Approximate values from a learned model for materials that may not exist.

## HgAsS3 (R3c)
ML-r2SCAN meta-GGA results
shear modulus of elasticity: 8.1 GPa

## intermetallic Mg2Hf2Rh3 (R-3m)
ML-r2SCAN meta-GGA results
shear modulus of elasticity: 47.8 GPa